Calculated results with some random noise added

Hf0.5Zr0.5O2 in hafnia's polar orthorhombic form, with Hf and Zr in alternate (001) planes, Y on the Hf site beside an Y_Hf substitution
functional: approximate HSE06
binding energy (positive if they attract) (Y_Hf(0) + Y_Hf(0) → Y_Hf–Y_Hf(0)): 0.39 eV

hexagonal GaN, first-neighbour pair formed by a single Cd atom replacing Ga and an interstitial F atom
functional: approximate HSE06
remark: Cd_Ga–F_i can rearrange into a lower defect; F_i can rearrange into a lower defect
binding energy at E_F = mid-gap: -0.15 eV